# Surrogate-model predictions for known or invented materials (not simulated directly)

compound, symmetry, system, method, remark, result
CuBeCo₄S₈, F4̄3m, -, ML-r2SCAN, -, bulk modulus 120 GPa
C₆H₈N₂O₄, P2₁/c, (102̄) facet, ML-r2SCAN+rVV10, -, surface energy 0.21 J/m²
Ca₂PtTiO₆, P2₁/c, interstitial H atom, ML-r2SCAN with HSE06 band edges, further charges may be stable, transition level above valence band (+1/0) 2.38 eV
Sb–S glass (10 at.% Sb and 90 at.% S), -, -, ML-r2SCAN+rVV10, a learned potential made the glass, density 2.47 g/cm³
Cu₂InAlS₄, I4̄, Mg substituting for Al, ML-r2SCAN with HSE06 band edges, further charges may be stable, transition level above valence band (0/-1) 0.17 eV
SnH₁₂C₁₄BrN₇, Imma, -, ML-r2SCAN+rVV10, -, mean electron mass 3.9 electron masses
FeO(NO₃), Pna2₁, "neutral missing N atom, N-rich chemical potentials", ML-r2SCAN, -, defect formation energy 2.68 eV
Zr₇BiP, R32, -, ML-r2SCAN, -, shear modulus 45.5 GPa